CaSc2Ni [P4/nmm, #129] was studied in ML-DFT-r2SCAN, where its ρ(300 K) equals 50 μΩ·cm.